Rough figures, taken from calculations and perturbed at random.

The shift of the band offsets (AlN less GaN) that approximate DFT-r2SCAN assigns to boron substituted for aluminum or gallium at the interface between AlN and the GaN(0001) substrate (0.71×10¹⁴ atoms/cm²) is about 0.03 eV.
The approximate DFT-r2SCAN data give the binding energy (positive if they attract) (Al_Ga(0) + F_i(+1) → Al_Ga–F_i(+1)) for Al on Ga's site next to interstitial F in wurtzite GaN (P63mc) (remark: Al_Ga–F_i can rearrange into a lower defect; F_i can rearrange into a lower defect) as 0.33 eV.
Estimated binding energy (positive if they attract) (S_O(+2) + Sn_Hf(0) → S_O–Sn_Hf(+2)) for the sulfur-tin pair (SO–SnHf) in m-hafnium(IV) oxide (remark: a level of S_O–Sn_Hf may be missing) (approximate DFT-HSE06): 0.11 eV.
Question: For indium substituted for aluminum or gallium at the interface between AlAs and the GaAs(001) substrate (0.78×10¹⁴ atoms/cm²), what is the segregation energy (from the interior of GaAs) in approximate DFT-r2SCAN? Answer: about -0.07 eV.
Going by approximate DFT-r2SCAN, the lowest energy found relative to the nearest pair (charge 0, 4.9 Å apart) for the magnesium-selenium pair (MgIn–SeP) in zinc-blende indium monophosphide should be about 0.31 eV.
We consider Cl migration by the interstitial mechanism in ZrO2 (P21/c, monoclinic, charge +1) (remark: The r2SCAN search in 96 sites also met a path whose top is at only about 1.2 eV), for which the approximate DFT-HSE06 migration barrier (within the (1 0 0) plane) is about 1.68 eV.
Method: approximate DFT-r2SCAN; property: lowest energy found relative to the nearest pair (charge +1, 5.68 Å apart); structure: Bi on Ge's site next to Sn on Ge's site in diamond-cubic Ge (Fd-3m); value: about 0.0 eV.
Checked the approximate r²SCAN (Ansatz, relaxing) segregation energy per defect for a Σ3 (110) twist boundary in copper with the host atom at the open site removed and got 0.21 eV.
In this work, the binding energy (positive if they attract) (v_Al(0) + v_O(+2) → v_Al–v_O(+2)) for the vacancy-vacancy pair (VAl–VO) in θ-aluminum(III) oxide at the approximate DFT-HSE06 level is about 1.08 eV.
Using approximate DFT-r2SCAN, we find that the binding energy (positive if they attract) (Y_Zr(0) + Y_Zr(0) → Y_Zr–Y_Zr(0)) for Y on Zr's site next to Y on Zr's site in HfZrO4 (Pc, an ordered alloy) is 0.0 eV.
In the case of cadmium substituted for aluminum or gallium at the interface between Al₀.₅Ga₀.₅As and the GaAs(001) substrate (1.56×10¹⁴ atoms/cm²), the segregation energy (from the interior of GaAs) from approximate DFT-r2SCAN is 0.02 eV.
Estimated electron barrier from the first layer into the second for the MgS/Zn₀.₅Cd₀.₀₆₂₅Mg₀.₄₃₇₅S₀.₇₅Te₀.₂₅ interface, pseudomorphic on MgS(001) (approximate HSE06 + SOC): about -0.3 eV.
When O solute in hcp Co at 450 K is treated with approximate DFT-r2SCAN, the segregation energy at the deepest site is -0.84 eV.
We report the approximate DFT-HSE06 conduction band offset (Al0.25Ga0.75N less GaN) for the Al₀.₂₅Ga₀.₇₅N/GaN(0001) interface as about 0.2 eV.
The valence offset (film less substrate) obtained with approximate r²SCAN+rVV10 with HSE06 band edges for I4/mmm Ba2ZrO4(001) on I-42m Cu2CdGeTe4(001) is about -2.5 eV.
For a system consisting of Sc in place of Al or Ga at the interface of Al0.5Ga0.5As on GaAs(001) (1.56×10¹⁴ per cm²), the approximate DFT-HSE06 shift of the band offsets (Al0.5Ga0.5As less GaAs) is 0.0 eV.
The approximate HSE06 + SOC prediction for the electron barrier from the first layer into the second of the GaAs₀.₆₂₅P₀.₃₇₅/ZnS₀.₀₆₂₅Se₀.₉₃₇₅ interface, pseudomorphic on Ge(110) (remark: this method failed a lab check: barrier for electrons) is about -0.03 eV.
Property: transition level below conduction band (+1/0); system: the nitrogen-tungsten pair (NO–WHf) in ordered Hf₀.₅Zr₀.₅O₂ (Pc, chemically ordered alloy) (remark: a level of N_O–W_Hf may be missing); approximate DFT-HSE06 value: about 2.26 eV.
